{"compound": "monoclinic BiAuO₃", "space_group": "C2/c, #15", "system": "F substituting for O", "method": "ML-r²SCAN with HSE06 band edges", "remark": "further charges may be stable", "(0/+) thermodynamic transition level above the valence band edge [eV]": 1.53}
{"compound": "orthorhombic ZnScInS₃", "space_group": "Cmcm, #63", "system": "Ce substituting for In", "method": "ML-r²SCAN+rVV10 with HSE06 band edges", "remark": "further charges may be stable", "(0/+) thermodynamic transition level above the valence band edge [eV]": 1.70}
{"compound": "monoclinic Ca₃Ga₂N₄", "space_group": "C2/c, #15", "system": "N on the Ga site", "method": "ML-HSE06 hybrid DFT", "remark": "further charges may be stable", "(0/+) thermodynamic transition level above the valence band edge [eV]": 1.28}
{"compound": "tetragonal SrHfN₂", "space_group": "P4/nmm, #129", "system": "N vacancy", "method": "ML-HSE06 hybrid DFT", "remark": "further charges may be stable", "(0/+) thermodynamic transition level above the valence band edge [eV]": 2.49}
{"compound": "LiAlPo2", "space_group": "I-42d", "system": "interstitial Po", "method": "ML-DD-RSH-CAM", "remark": "further charges may be stable", "(0/+) thermodynamic transition level above the valence band edge [eV]": 0.61}
{"compound": "BiScO4", "space_group": "Cmmm", "system": "interstitial Cu", "method": "ML-r²SCAN with HSE06 band edges", "remark": "further charges may be stable", "(0/+) thermodynamic transition level above the valence band edge [eV]": 1.70}
{"compound": "monoclinic Fr₆K₄Cd₅Ge₅S₂₀", "space_group": "C2/m, #12", "system": "Cd on the Fr site", "method": "ML-HSE06 hybrid DFT", "remark": "further charges may be stable", "(0/+) thermodynamic transition level above the valence band edge [eV]": 1.92}
{"compound": "tetragonal Rb₃NaW₂O₈", "space_group": "I4₁/amd, #141", "system": "Ba substituting for Rb", "method": "ML-r²SCAN with HSE06 band edges", "remark": "further charges may be stable", "(0/+) thermodynamic transition level above the valence band edge [eV]": 5.24}
{"compound": "trigonal Cu₂ScGaO₄", "space_group": "P3̄m1, #164", "system": "Mn substituting for Sc", "method": "ML-DD-RSH-CAM", "remark": "further charges may be stable", "(0/+) thermodynamic transition level above the valence band edge [eV]": 0.66}
{"compound": "tetragonal CsZnSb", "space_group": "I4/mmm, #139", "system": "Sb vacancy", "method": "ML-DD-RSH-CAM", "remark": "further charges may be stable", "(0/+) thermodynamic transition level above the valence band edge [eV]": 1.01}
{"compound": "Li3NbO4", "space_group": "P2/c", "system": "Li on Nb's site", "method": "ML-r²SCAN with HSE06 band edges", "remark": "further charges may be stable", "(0/+) thermodynamic transition level above the valence band edge [eV]": 1.56}
{"compound": "rhombohedral CaBi₂B₄O₁₀", "space_group": "R3m, #160", "system": "F substituting for O", "method": "ML-r²SCAN with HSE06 band edges", "remark": "further charges may be stable", "(0/+) thermodynamic transition level above the valence band edge [eV]": 3.87}
{"compound": "Ag2O", "space_group": "Pn-3m", "system": "Sr on Ag's site", "method": "ML-r²SCAN with HSE06 band edges", "remark": "further charges may be stable", "(0/+) thermodynamic transition level above the valence band edge [eV]": 1.00}
{"compound": "Sn3GeO8", "space_group": "Immm", "system": "Fe on Ge's site", "method": "ML-HSE06 hybrid DFT", "remark": "further charges may be stable", "(0/+) thermodynamic transition level above the valence band edge [eV]": 0.24}
{"compound": "ZnZrN2", "space_group": "P3m1", "system": "interstitial Zr", "method": "ML-HSE06 hybrid DFT", "remark": "further charges may be stable", "(0/+) thermodynamic transition level above the valence band edge [eV]": 2.42}
{"compound": "K3VO3S", "space_group": "P21/m", "system": "Tm on K's site", "method": "ML-HSE06 hybrid DFT", "remark": "further charges may be stable; 4f levels left out", "(0/+) thermodynamic transition level above the valence band edge [eV]": 3.52}
{"compound": "Li4ZrO4", "space_group": "Cmcm", "system": "N on O's site", "method": "ML-HSE06 hybrid DFT", "remark": "further charges may be stable", "(0/+) thermodynamic transition level above the valence band edge [eV]": 1.35}
{"compound": "rhombohedral InGaP₂", "space_group": "R3m, #160", "system": "Ru substituting for Ga", "method": "ML-HSE06 hybrid DFT", "remark": "further charges may be stable", "(0/+) thermodynamic transition level above the valence band edge [eV]": 0.48}
{"compound": "orthorhombic Al₂TiO₅", "space_group": "Cmcm, #63", "system": "H in an interstitial position", "method": "ML-r²SCAN with HSE06 band edges", "remark": "further charges may be stable", "(0/+) thermodynamic transition level above the valence band edge [eV]": 3.73}
{"compound": "Zn4Ge3Se10", "space_group": "I-42d", "system": "interstitial H", "method": "ML-r²SCAN+rVV10 with HSE06 band edges", "remark": "further charges may be stable", "(0/+) thermodynamic transition level above the valence band edge [eV]": 1.52}
{"compound": "xenotime TbPO₄", "system": "N substituting for O", "method": "ML-r²SCAN with HSE06 band edges", "remark": "further charges may be stable; 4f levels left out", "(0/+) thermodynamic transition level above the valence band edge [eV]": 1.37}
{"compound": "rhombohedral Ca₃WO₆", "space_group": "R3̄, #148", "system": "Ni substituting for W", "method": "ML-DD-RSH-CAM", "remark": "further charges may be stable", "(0/+) thermodynamic transition level above the valence band edge [eV]": 2.26}
{"compound": "PtOF2", "space_group": "Pca21", "system": "S on F's site", "method": "ML-r²SCAN+rVV10 with HSE06 band edges", "remark": "further charges may be stable", "(0/+) thermodynamic transition level above the valence band edge [eV]": 0.81}
{"compound": "trigonal Mg₂MnN₂", "space_group": "P3̄m1, #164", "system": "N self-interstitial", "method": "ML-HSE06 hybrid DFT", "remark": "further charges may be stable", "(0/+) thermodynamic transition level above the valence band edge [eV]": 0.81}